Compound & Method & Remark & Energy of formation ΔE_f [eV per atom] \\
\hline
amorphous As27Ge42Te25Se6 & ML-r2SCAN+rVV10 & a learned potential made the glass & 0.07 \\
non-crystalline Hf₀.₇₂Ba₀.₁₈Si₀.₁O₁.₈₂ & ML-r2SCAN+rVV10 & a learned potential made the glass & -3.61 \\